Surrogate-model predictions

At the surrogate r2SCAN+rVV10 level, the Pb (111)–Si-terminated Mo3Si (110) interface (remark: this method has passed no lab check, and failed one on pairs that react) shows a W_sep of 1.3 J/m2. At the surrogate r2SCAN+rVV10 level, the hexagonal Ti (0001)/rhombohedral B (10-11) interface (remark: this method failed a lab check: work of separation) shows a W_sep of 5.8 J/m2. According to surrogate r2SCAN+rVV10, the cubic PrPt2 (100)/orthorhombic AlInN2 (100) [wurtzite (11-20)] interface (remark: this method failed a lab check: work of separation) has a W_sep of 2.9 J/m2. According to surrogate r2SCAN+rVV10, I4/mcm Ta2Ni(211) on I41/a CaMoO4(112) (remark: this method failed a lab check: work of separation) has a W_sep of 2.1 J/m2. At the surrogate r2SCAN+rVV10 level, the monoclinic ScNbO4 (010)/trigonal CaMg2N2 (10-11) interface shows a W_sep of 1.2 J/m2. According to surrogate r2SCAN+rVV10, P3221 SiO2(01-11) on P-3m1 Nd2O3(01-11) has a W_sep of 2.2 J/m2. At the surrogate r2SCAN+rVV10 level, the cubic Ir (100)/orthorhombic Ca2Ga2O5 (110) interface (remark: this method failed a lab check: work of separation) shows a W_sep of 1.5 J/m2. At the surrogate r2SCAN+rVV10 level, the orthorhombic TiSi (001)/hexagonal ZrB2 (0001) interface shows a W_sep of 3.7 J/m2. At the surrogate r2SCAN+rVV10 level, the hexagonal WN (0001)/cubic InP (111)B interface (remark: this method failed a lab check: work of separation) shows a W_sep of 3.8 J/m2. According to surrogate r2SCAN+rVV10, the tetragonal Hf2Si (001)/cubic CrN (100) interface (remark: this method failed a lab check: work of separation) has a W_sep of 3.4 J/m2. According to surrogate r2SCAN+rVV10, P63/mmc ScAl3C3(0001) on P63/mmc BN(0001) has a W_sep of 0.6 J/m2. According to surrogate r2SCAN+rVV10, the orthorhombic CoB (210)/cubic ThTe (110) interface has a W_sep of 2.9 J/m2. At the surrogate r2SCAN+rVV10 level, the cubic LiBr (100)/rhombohedral LaAlO3 (01-12) interface shows a W_sep of 0.8 J/m2. According to surrogate r2SCAN+rVV10, the rhombohedral KTbS2 (10-14)/tetragonal CdSnAs2 (110) interface has a W_sep of 0.5 J/m2. At the surrogate r2SCAN+rVV10 level, the trigonal SnSe2 (0001)/rhombohedral RbErS2 (0001) interface shows a W_sep of 0.4 J/m2. According to surrogate r2SCAN+rVV10, P6/mmm NbAu2(10-10) on Fd-3m C(110) (remark: this method failed a lab check: work of separation) has a W_sep of 5.1 J/m2. At the surrogate r2SCAN+rVV10 level, the trigonal Zr5Te6 (11-20)/hexagonal YbSi2 (11-20) interface shows a W_sep of 1.4 J/m2. According to surrogate r2SCAN+rVV10, the cubic HoHg (100)/cubic Al (111) interface has a W_sep of 2.4 J/m2. According to surrogate r2SCAN+rVV10, the cubic RuAl (111)/cubic Cr (100) interface has a W_sep of 5 J/m2. According to surrogate r2SCAN+rVV10, the tetragonal CoPt (001)/hexagonal LaZn5 (10-10) interface has a W_sep of 3.9 J/m2. At the surrogate r2SCAN+rVV10 level, the cubic CoSi2 (110)/monoclinic BiVO4 (010) interface (remark: this method failed a lab check: work of separation) shows a W_sep of 1.2 J/m2. According to surrogate r2SCAN+rVV10, I41/amd Mo2N(001) on I-42d MgSiAs2(001) (remark: this method failed a lab check: work of separation) has a W_sep of 2.3 J/m2. At the surrogate r2SCAN+rVV10 level, the cubic ZnTe (111)A/cubic BaF2 (111) interface shows a W_sep of 0.6 J/m2. At the surrogate r2SCAN+rVV10 level, P21/m Ir4Si5(001) on Fm-3m Pb(111) shows a W_sep of 2 J/m2. According to surrogate r2SCAN+rVV10, the cubic HfMo2 (100)/cubic ZrB12 (100) interface has a W_sep of 6.3 J/m2. At the surrogate r2SCAN+rVV10 level, the W (111) [Im-3m]/trigonal Er2O2Se (0001) interface (remark: this method failed a lab check: work of separation) shows a W_sep of 2.1 J/m2. At the surrogate r2SCAN+rVV10 level, P6/mmm LaCu2(10-11) on Cmcm ZrGe2(010) shows a W_sep of 2.7 J/m2. At the surrogate r2SCAN+rVV10 level, R-3m LiPb(01-12) on Pm-3m YPd3(111) shows a W_sep of 1.9 J/m2. At the surrogate r2SCAN+rVV10 level, the cubic ScSb (100)/tetragonal FePd (101) interface shows a W_sep of 2.2 J/m2. According to surrogate r2SCAN+rVV10, the cubic Fe (110)/orthorhombic Ti6Ge5 (010) interface has a W_sep of 3.9 J/m2. At the surrogate r2SCAN+rVV10 level, Pbca ZnSb(100) on Pm-3m KMgF3(100) shows a W_sep of 0.2 J/m2. According to surrogate r2SCAN+rVV10, the cubic Sc3InN (110)/cubic NbIr3 (110) interface has a W_sep of 4 J/m2.